Neural-network predictions for possibly hypothetical materials (not calculations):

Formula  Symmetry  Case  Functional  Remark  Result
amorphous boron magnesium oxynitride (B0.55Mg0.45O0.747N0.352)  -  -  ML-r2SCAN+rVV10  a learned potential made the glass  modulus of elasticity 96 GPa
La7Zn4Ag7Rh10  No. 63  (001)-oriented surface  ML-r²SCAN  -  work function Φ 3.6 eV
AgCuHgSiSe4  I-4  -  ML-HSE  -  estimated bandgap energy 0.9 eV
BAsSe4  No. 82  -  ML-HSE  -  estimated bandgap energy 1.2 eV
Sb3O4Cl  P2/c  -  ML-r²SCAN  -  low-frequency dielectric constant 31
Ti3B2  No. 127  -  ML-r²SCAN  -  resistivity ρ at 300 K 36 micro-ohm cm
Ca2MgSn9  No. 123  (112)-oriented surface  ML-r²SCAN  -  surface formation energy 0.4 J/m^2
PtAu2Bi6  No. 162  -  ML-r2SCAN+rVV10  -  Drude plasma energy ħΩ_p 4.9 eV